Learned estimates of DFT results for real and hypothetical materials:

We ran ML-DFT-r2SCAN on YRaF5 (C2/c, #15) and found that its bulk modulus B is 76 GPa.
When λ-NdBO3(011) on a B1 NaI(110) substrate is calculated with ML-r²SCAN+rVV10, the interface dipole potential step ΔV is -1.1 eV.
We ran ML-DFT-r2SCAN on OsAu2Al4 (I4/mmm) and found that its lowest plasmon frequency is 18 eV.
We ran ML-DFT-r2SCAN on La2Ag6SiB (R-3m) and found that its N(EF) is 0.50 per eV per atom.
When Mo3Gd10O24 (C2, #5) is calculated with ML-DFT-r2SCAN, the αe is 67 Å³ per formula unit.
We ran ML-DFT-r2SCAN on CoBiP (P31m) and found that its C11 is 180 GPa.
When ordered Hg0.5Mg0.5O (C2/m, #12) is calculated with ML-DFT-r2SCAN, the sub-bandgap reflectance is 0.13.
When Au2OsSc6 (P-62m, #189) is calculated with ML-DFT-r2SCAN, the predicted electronic band gap Eg with SOC included is 0.0 eV.
When LaRbS2 (R-3m, #166) is calculated with ML-r²SCAN and r²SCAN+rVV10, the refr. index is 2.1.
We ran ML-r²SCAN+rVV10 on PdSeS3 (P21/m, #11) and found that its zero-point energy (ZPE) is 40 meV per atom.
When ordered Sr0.5Ca0.5As (P-6m2, #187) is calculated with ML-r²SCAN+rVV10, the effective hole mass parallel to the ab plane is 0.7 m₀.
When ordered K0.25Na0.75Li3ZrO4 (I4/m, #87) is calculated with ML-DFT-r2SCAN, the vibrational Helmholtz energy A_vib at 298 K is 45 meV per atom.